Machine-learning estimates, not calculations

HfO2 in Pca21, Mn on Hf's site next to interstitial H by surrogate HSE06 hybrid DFT → binding energy (positive if they attract) (Mn_Hf(0) + H_i(+1) → Mn_Hf–H_i(+1)) 0.2 eV
gallium mononitride (GaN), V_Ga-Y_Ga associate by estimated HSE06 hybrid DFT → binding energy (positive if they attract) (Y_Ga(0) + v_Ga(-3) → Y_Ga–v_Ga(-3)) 0.57 eV
rhombohedral LaAlO3 in R-3c, Hf on Al's site next to Nb on La's site by ML-estimated HSE06 hybrid DFT → binding energy (positive if they attract) (Hf_Al(+1) + Nb_La(-1) + e⁻ → Hf_Al–Nb_La(-1)) 0.63 eV
ZrSiO4 in I41/amd, Ag on Si's site next to interstitial H by surrogate HSE06 hybrid DFT → binding energy (positive if they attract) (Fermi level at mid-gap) 2.04 eV
4H-carborundum, N_i-Al_C associate by ML-predicted HSE06 hybrid DFT → binding energy (positive if they attract) (between neutral defects) 1.41 eV
2H-moly disulfide in P6_3/mmc, Fe_i-Se_S associate by ML-HSE06 hybrid DFT → binding energy (positive if they attract) (Se_S(0) + Fe_i(+1) → Se_S–Fe_i(+1)) -0.03 eV
α-Al2O3 in R-3c, Be on Al's site next to P on O's site by estimated HSE06 hybrid DFT → binding energy (positive if they attract) (between neutral defects) 2.84 eV
h-BN in P63/mmc, La on B's site next to Sc on B's site by ML-predicted HSE06 hybrid DFT → binding energy (positive if they attract) (La_B(+1) + Sc_B(0) → La_B–Sc_B(+1)) 1.08 eV
β-gallium sesquioxide in C2/m, N_i-S_O associate by ML-predicted HSE06 hybrid DFT → binding energy (positive if they attract) (Fermi level at the host's own trapped hole's level) -1.26 eV
monoclinic zirconium(IV) oxide, Mg_Zr-C_Zr associate by surrogate HSE06 hybrid DFT → binding energy (positive if they attract) (C_Zr(-2) + Mg_Zr(-2) → C_Zr–Mg_Zr(-4)) -0.12 eV
calcium difluoride (CaF2) in Fm-3m, Be_i-W_Ca associate by ML-estimated HSE06 hybrid DFT → binding energy (positive if they attract) (Fermi level at the conduction band's bottom) 1.6 eV
indium gallium zinc oxide (InGaZnO4) in P2/m, V_O-Si_Ga associate, ordered alloy phase by estimated HSE06 hybrid DFT → binding energy (positive if they attract) (between neutral defects) -0.43 eV
hexagonal La2O3 in P-3m1, Mg on La's site next to Sr on La's site by surrogate HSE06 hybrid DFT → binding energy (positive if they attract) (Mg_La(-1) + Sr_La(-1) → Mg_La–Sr_La(-2)) 0.03 eV
hafnium zirconate (HfZrO4) in Pc, Ti_Hf-Mg_Zr associate, ordered alloy phase by ML-predicted HSE06 hybrid DFT → binding energy (positive if they attract) (between neutral defects) 0.4 eV
gallium monoarsenide (GaAs), La_Ga-As_Ga associate by ML-HSE06 hybrid DFT → binding energy (positive if they attract) (As_Ga(0) + La_Ga(0) → As_Ga–La_Ga(0)) 0.27 eV
bixbyite diindium trioxide in Ia-3, Y_In-Ga_In associate by estimated HSE06 hybrid DFT → binding energy (positive if they attract) (between neutral defects) 0.04 eV